Predictions of a model fitted to DFT for materials that may not exist (not calculations):

## amorphous SiO2/HfO2 with an oxide layer of 75% Ga and 25% In
ML-r²SCAN results
remark: a learned potential made the glass; this method failed a lab check; the HfO2 is largely crystalline
threshold voltage shift ΔVth: 0.047 V

## amorphous SiO2/HfO2 with an oxide layer of 50% Rb and 50% Sm
ML-r²SCAN results
remark: a learned potential made the glass; this method failed a lab check; the HfO2 is largely crystalline
threshold voltage shift ΔVth: -1.257 V

## amorphous SiO2/HfO2 with an oxide layer of 75% Mo and 25% Be
ML-r²SCAN results
remark: a learned potential made the glass; this method failed a lab check; the HfO2 is largely crystalline
threshold voltage shift ΔVth: -0.121 V

## amorphous SiO₂–HfO₂ dielectric stack whose Ba–La–O interlayer contains 10.9×10¹⁴ cations per square centimetre (50% Ba and 50% La)
ML-r²SCAN results
remark: a learned potential made the glass; this method failed a lab check; the HfO2 is largely crystalline
threshold voltage shift ΔVth: -1.063 V

## amorphous SiO₂/HfO₂ with a dipole layer of Ta oxide (10.9×10¹⁴ cations/cm²)
ML-r²SCAN results
remark: a learned potential made the glass; this method failed a lab check; the HfO2 is largely crystalline
threshold voltage shift ΔVth: -0.220 V

## amorphous SiO2/HfO2 with an oxide layer of 75% Ga and 25% V
ML-r²SCAN results
remark: a learned potential made the glass; this method failed a lab check; the HfO2 is largely crystalline
threshold voltage shift ΔVth: 0.076 V

## amorphous SiO₂/HfO₂ with a mixed-oxide dipole layer (50% Be, 50% Rb)
ML-r²SCAN results
remark: a learned potential made the glass; this method failed a lab check; the HfO2 is largely crystalline
threshold voltage shift ΔVth: -1.184 V

## amorphous SiO2/HfO2 with an oxide layer of 75% Na and 25% B
ML-r²SCAN results
remark: a learned potential made the glass; this method failed a lab check; the HfO2 is largely crystalline
threshold voltage shift ΔVth: -1.374 V

## amorphous SiO₂/HfO₂ with a mixed-oxide dipole layer (50% Mo, 50% P)
ML-r²SCAN results
remark: a learned potential made the glass; this method failed a lab check; the HfO2 is largely crystalline
threshold voltage shift ΔVth: -0.358 V

## amorphous SiO₂/HfO₂ with a dipole layer of Po oxide (3.6×10¹⁴ cations/cm²)
ML-r²SCAN results
remark: a learned potential made the glass; this method failed a lab check; the HfO2 is largely crystalline
threshold voltage shift ΔVth: -0.844 V

## amorphous SiO₂/HfO₂ with a mixed-oxide dipole layer (50% Pm, 50% Sn)
ML-r²SCAN results
remark: a learned potential made the glass; this method failed a lab check; the HfO2 is largely crystalline
threshold voltage shift ΔVth: -0.291 V

## amorphous SiO₂/HfO₂ with a mixed-oxide dipole layer (50% Be, 50% La)
ML-r²SCAN results
remark: a learned potential made the glass; this method failed a lab check; the HfO2 is largely crystalline
threshold voltage shift ΔVth: -0.354 V

## amorphous SiO₂/HfO₂ with a mixed-oxide dipole layer (75% Zr, 25% Li)
ML-r²SCAN results
remark: a learned potential made the glass; this method failed a lab check; the HfO2 is largely crystalline
threshold voltage shift ΔVth: -0.362 V

## amorphous SiO2/HfO2 with an oxide layer of 50% Ac and 50% V
ML-r²SCAN results
remark: a learned potential made the glass; this method failed a lab check; the HfO2 is largely crystalline
threshold voltage shift ΔVth: -0.407 V

## amorphous SiO2/HfO2 with an oxide layer of 75% Li and 25% Pb
ML-r²SCAN results
remark: a learned potential made the glass; this method failed a lab check; the HfO2 is largely crystalline
threshold voltage shift ΔVth: -0.993 V

## amorphous SiO2/HfO2 with an oxide layer of 50% Ba and 50% Te
ML-r²SCAN results
remark: a learned potential made the glass; this method failed a lab check; the HfO2 is largely crystalline
threshold voltage shift ΔVth: -1.040 V